Surrogate-model predictions

Crystal; Space group; System; Method; Result
4H-SiC; P6_3mc; diffusion of carbon-site manganese via carbon vacancies, charge state 0; ML-estimated DFT-r2SCAN; migration barrier 4.56 eV
monoclinic HfO2; -; nearest-neighbor B_Hf–C_O pair; surrogate DFT-HSE06; association energy ((B_Hf-C_O)• from B_Hf′ + C_O••, positive means attraction) 3.84 eV